Output of a DFT surrogate for real and hypothetical materials

Q: What does ML-r2SCAN+rVV10 with HSE06 band edges give for monolayer TiS3 on Hf(0001) (remark: this method failed a lab check)?
A: The electron barrier height is -0.02 eV.

Task: estimate the ML-r2SCAN+rVV10 with HSE06 band edges result for GaSe monolayer/Ag(111) (remark: this method failed a lab check).
Answer: electron barrier height 0.59 eV

Q: What does ML-r2SCAN+rVV10 with HSE06 band edges give for monolayer ZrSe3 on Ag(100) (remark: this method failed a lab check)?
A: The electron barrier height is 0.33 eV.

Task: estimate the ML-r2SCAN+rVV10 with HSE06 band edges result for WSSe monolayer (S side down)/Ni(100) (remark: this method failed a lab check).
Answer: electron barrier height 0.70 eV